Surrogate-model predictions for possibly hypothetical materials (not first-principles results).

When the (11-24) surface of Th2TeS3 (space group P31c) (from the bulk band edges) is calculated with ML-HSE, the VBM depth below vacuum is 5.7 eV.
When the (11-23) surface of Ca3P2 (space group #167) (from the bulk band edges) is calculated with ML-r²SCAN, the VBM depth below vacuum is 3.6 eV.
When the (010) surface of Sr5CaSe6 (space group C2/m) (from the bulk band edges) is calculated with ML-HSE, the VBM depth below vacuum is 5.0 eV.
We ran ML-r2SCAN+rVV10 on the (110) surface of U6MnRe3Te16Cl12 (space group #14) (from the bulk band edges) and found that its VBM depth below vacuum is 5.3 eV.